Estimates for ideal, clean interfaces

ML-estimated r2SCAN+rVV10 predicts that Cmcm ZrSi2(001) on Fm-3m Ac(100) has a work of separation (WoS) of 2.05 J/m2.
ML-estimated r2SCAN+rVV10 predicts that Cmcm BaPd(010) on a P4/nmm AgLaOS(001) substrate (remark: this method failed a lab check: work of separation) has a work of separation (WoS) of 1.69 J/m2.
ML-estimated r2SCAN+rVV10 predicts that Im-3m K(100) on an Imm2 Cu2SnTe3(101) substrate has a work of separation (WoS) of 0.94 J/m2.
ML-estimated r2SCAN+rVV10 gives P4/nmm ThOS(001) on an Aem2 Bi2TeO5(100) substrate a work of separation (WoS) of 0.56 J/m2.
ML-estimated r2SCAN+rVV10 predicts that P-421c Pd4Se(100) on Pm-3m LaPb3(100) has a work of separation (WoS) of 2.94 J/m2.
ML-estimated r2SCAN+rVV10 predicts that Pm-3m Ni3Si(110) on a Fm-3m Fe3Si(110) substrate has a work of separation (WoS) of 4.6 J/m2.
ML-estimated r2SCAN+rVV10 predicts that P42/mnm RuO2(101) on a P42/n Ag4SiO4(110) substrate (remark: this method failed a lab check: work of separation) has a work of separation (WoS) of 1.12 J/m2.
ML-estimated r2SCAN+rVV10 gives P63/mmc Lu(10-11) on a Pbam Y4C5(100) substrate a work of separation (WoS) of 2.36 J/m2.
ML-estimated r2SCAN+rVV10 gives Fm-3m DyH2(111) on a P4132 Ta3Al2C(110) substrate a work of separation (WoS) of 2.29 J/m2.
ML-estimated r2SCAN+rVV10 predicts that P-31m PbSb2O6(10-11) on a P212121 BaSiO3(001) substrate has a work of separation (WoS) of 0.95 J/m2.
ML-estimated r2SCAN+rVV10 gives Fm-3m Ag(110) on a Fm-3m PbTe(110) substrate (remark: this method failed a lab check: work of separation) a work of separation (WoS) of 1 J/m2.
ML-estimated r2SCAN+rVV10 gives Pnma TiB(101) on a Fm-3m HoTe(100) substrate a work of separation (WoS) of 2.17 J/m2.